Estimates, from a fitted model

ML-estimated θ_D [K]:
Gd0.53Ho0.47 (P6_3/mmc, hexagonal) 180
BaGa4IrS2 260
Rb3Co3As4 200
Mn3As2PPt3 210
Nb1.128S0.4Te1.6 190
SrIAs 190
Se0.02V0.98As2 490
Ca2Mg0.06Mn2.94P2O2 360
MnSi2 (manganese disilicide) 730
TbB12Os4 580
Nb0.59Hf0.41 180
LuPd2Si 270
Y0.75Gd0.25 210
Ta3O4 420
MgCu2As2 270
LaAgSn2 230
Ir0.87Nb0.13 400
NdHB2F10 280
TaPt 300
K3.97Na0.03P2.6 240
GdIr 210
CaGeCo 320
LaNi0.9Rh2.1Si2 380
Li2GaFe 330